Values estimated by a neural network for possibly hypothetical materials.

Crystal	Space group	System	Theory	Work function [eV]
Nb4CTe5	C2/m	(100) surface	ML-DFT-r2SCAN	4.8
Fe4Ru5(114) surface	I4/mmm	-	ML-DFT-r2SCAN	4.8
RbTi4Al3Sn	P4/nmm	(001) surface	ML-r2SCAN+rVV10	1.9
NaAu4In2	R-3m	(10-14) surface	ML-DFT-r2SCAN	3.9
V7Ga3	C2/m	(510) surface	ML-DFT-r2SCAN	4.6
Cr3MoSe2(131) surface	C2/c	-	ML-r2SCAN+rVV10	4.1
Y2NbGa2(001) surface	Immm	-	ML-DFT-r2SCAN	2.5
HfMg(110) surface	Cmcm	-	ML-DFT-r2SCAN	3.6
VMo2O6(101) surface	P42/mnm	-	ML-r2SCAN+U+rVV10	5.2
Sr2Rh4InB4(111) surface	Fmmm	-	ML-DFT-r2SCAN	3.0
Mg4Ni3(001) surface	I4/mmm	-	ML-DFT-r2SCAN	3.4
Mg6Pt5	Immm	(101) surface	ML-DFT-r2SCAN	3.8
Rh3Tl2Se2	R-3m	(10-11) surface	ML-DFT-r2SCAN	4.4
Ba2Au3Si	Pmm2	(111) surface	ML-DFT-r2SCAN	2.9
bcc Ca(110) surface	-	-	ML-DFT-r2SCAN	2.9
Y3Pd2(310) surface	P4/mbm	-	ML-DFT-r2SCAN	3.2
Zr2SnN(21-30) surface	P63/mmc	-	ML-DFT-r2SCAN	3.3
FeGa2Ge	P21/c	(10-1) surface	ML-DFT-r2SCAN	4.4
CoAgAl2(115) surface	P4/mmm	-	ML-DFT-r2SCAN	4.6
Y5LaFe5(010) surface	C2/m	-	ML-DFT-r2SCAN	3.0
Sr2ZnGa2Pt15Au2(001) surface	Cmmm	-	ML-DFT-r2SCAN	4.5
CuAuTe2(10-1) surface	C2/m	-	ML-r2SCAN+rVV10	4.9
Al4In2O(103) surface	I4/mmm	-	ML-DFT-r2SCAN	4.1
Ca2Zr4PtB4	Fmmm	(001) surface	ML-DFT-r2SCAN	3.2